Task: estimate the ML-r2SCAN meta-GGA result for K3MnH5 (space group P-1).
Answer: hole mass 17 m0

Task: estimate the ML-r2SCAN meta-GGA result for orthorhombic NdHoSiO$_{4}$Po (space group Pbcm).
Answer: ΔH$_{f}$ -3.1 eV/atom

Task: estimate the ML-r2SCAN meta-GGA result for monoclinic Zr$_{2}$S (space group C2/m).
Answer: bare plasma frequency ω$_{pl}$ 2.3 eV

Q: What does an ML model of a learned potential give for melt-quenched amorphous GaGeSe (atomic ratio Ga:Ge:Se = 16:11:73)?
A: The density ρ is 4.3 g cm⁻³.

Q: What does ML-r2SCAN+rVV10 give for P-3m1 Co2AlSi2(0001) on Fm-3m Cu(100) (remark: this method failed a lab check)?
A: The work of interfacial separation is 3.1 J m-2.

Q: What does ML-r2SCAN with HSE06's shift give for melt-quenched amorphous Al–Ti–Sr–O (27.5 at.% Al, 8.9 at.% Ti, 2.3 at.% Sr and 61.3 at.% O) (remark: a learned potential made the glass; this method failed a lab check)?
A: The predicted Tauc-plot optical bandgap is 4.4 eV.

Task: estimate the ML-r2SCAN meta-GGA result for Te in Al at 500 K.
Answer: GB segregation free energy -1.1 eV

Task: estimate the ML-r2SCAN meta-GGA result for tetragonal BaRhGa$_{6}$ (space group P4/mmm).
Answer: bare plasma frequency ω$_{pl}$ 5.0 eV

Task: estimate the ML-r2SCAN+rVV10 result for the (010) surface of Cs2HgTe2 (space group Ibam).
Answer: valence band maximum below the vacuum level 3.6 eV

Task: estimate the ML-r2SCAN meta-GGA result for orthorhombic LaCe$_{3}$Te$_{6}$ (space group Pnma).
Answer: ΔH$_{f}$ -1.8 eV/atom

Task: estimate the ML-HSE06 hybrid DFT result for amorphous Si96Ti4 oxide (remark: a learned potential made the glass).
Answer: predicted electronic gap counting tail states 5.8 eV

Q: What does ML-r2SCAN+rVV10 give for the monoclinic ScBiSe$_{3}$(0 0 1) surface (space group P2$_{1}$/m) (from the bulk band edges)?
A: The valence band maximum below the vacuum level is 5.8 eV.